Calculated results with some random noise added

[approximate HSE06] monoclinic HfO2 (P21/c), interstitial Cu and one Ca atom in place of a host Hf atom on neighbouring sites: defect-pair binding energy for Ca_Hf(-1) + Cu_i(+2) → Ca_Hf–Cu_i(+1) = 1.57 eV
[approximate HSE06] wurtzite ZnO, first-neighbour pair formed by the Cu_Zn substitutional defect and an extra Li atom between lattice sites: energy released by the reaction Cu_Zn(0) + Li_i(+1) → Cu_Zn–Li_i(+1) = 0 eV
[approximate HSE06] monoclinic ZrO2, Si on Zr's site next to interstitial O (remark: the host may rearrange around Si_Zr–O_i(+2)): transition level above valence band (+2/+1) = 1.16 eV
[approximate HSE06] anatase TiO2, nearest-neighbour pair of substitutional Mg on the Ti site and Y at a site normally held by Ti: Fermi-level-dependent binding energy at mid-gap = -0.48 eV